Estimated by a model fitted to DFT

Calculations on Si_O–Li_i in baddeleyite-type hafnia with ML-estimated HSE06 yield a binding energy (positive if bound) for Si_O[−2] + Li_i[+1] -> (Si_O-Li_i)[−1] of 0.91 eV.